Estimates for ideal, clean interfaces

Within ML-estimated r²SCAN+rVV10, cubic Na2S(111)/rhombohedral Bi4Te3(10-14) is found to have an ideal work of separation (W_sep) of 0.3 J/m^2.